ML estimates for real and hypothetical materials

Calculations on the (001) BaGe2O4 surface in P212121, #19 with ML-r²SCAN yield a surface formation energy of 0.5 J/m^2.

Calculations on PrBO3 in Pm-3m, #221 with ML-r²SCAN (remark: without LO-TO splitting) yield a highest phonon wavenumber at q = 0 (without LO–TO splitting) of 1103 cm-1.